Output of a DFT surrogate for possibly hypothetical materials (not simulated directly):

| Compound | Space group | Theory | Result |
|---|---|---|---|
| orthorhombic NiInErGe₄O₁₂ | F222, No. 22 | ML-r2SCAN and HSE06 | optical permittivity ε_opt 3.47 |
| hexagonal potassium copper aluminum oxide K₇CuAl₈O₁₆ | P-6m2, No. 187 | ML-r²SCAN | high-frequency dielectric constant ε∞ (r2SCAN) 2.76 |